Surrogate-model predictions

Crystal, Theory, Work of separation [J m-2]
trigonal GeO2 (10-11)/ferroelectric orthorhombic HfO2 (110) stack, estimated r²SCAN+rVV10, 2.03
TiIr3 (100)/Pt3Si (10-1) stack, estimated r²SCAN+rVV10, 4.49